Estimated by a model fitted to DFT

formula  method  remark  W_sep [J/m2]
Pnma HfSi(110) on Fm-3m Cu(100)  ML-estimated r²SCAN+rVV10  -  2.98
cubic LaMg2 (110) with a hexagonal Ti5Si3 (10-10) overlayer  ML-estimated r²SCAN+rVV10  -  2.44
Pb(001) on NbC(110) (rock salt structure)  ML-estimated r²SCAN+rVV10  this method has passed no lab check, and failed one on pairs that react  1.86
hexagonal CdS (0001)A with a zinc-blende ZnTe (111)B overlayer  ML-estimated r²SCAN+rVV10  -  1.55
film of Pt (001) on B-terminated ReB2 (0001)  ML-estimated r²SCAN+rVV10  this method has passed no lab check, and failed one on pairs that react  3.56
orthorhombic CaSO4 (010) with a tetragonal BaS3 (001) overlayer  ML-estimated r²SCAN+rVV10  -  0.42
rhombohedral Ga2O3 (01-12) with a cubic Ir (110) overlayer  ML-estimated r²SCAN+rVV10  this method failed a lab check: work of separation  2.32
tetragonal PdHg (101) with a cubic Sc3InN (100) overlayer  ML-estimated r²SCAN+rVV10  -  2.53
Pm-3m Na3OCl(110) on I-42d SiO2(100)  ML-estimated r²SCAN+rVV10  -  1
Pnma ZrPtGe(100) on I41/amd YSi2(001)  ML-estimated r²SCAN+rVV10  -  3.27
Pm-3m LiTl(110) on Fm-3m HfN(100)  ML-estimated r²SCAN+rVV10  -  1.33
P4/mmm BaNb4O6(001) on P-6m2 MoP(10-11)  ML-estimated r²SCAN+rVV10  -  1.97
Pm-3m MgAg(111) on Cmcm ScSi(010)  ML-estimated r²SCAN+rVV10  -  2.01
bcc V (110) with a L12 ScRh3 (100) overlayer  ML-estimated r²SCAN+rVV10  -  6.01
P-62m TaN(11-20) on Fd-3m LiGa(100)  ML-estimated r²SCAN+rVV10  -  1.85
cubic HfC (100) with an orthorhombic FeAl6 (001) overlayer  ML-estimated r²SCAN+rVV10  -  2.33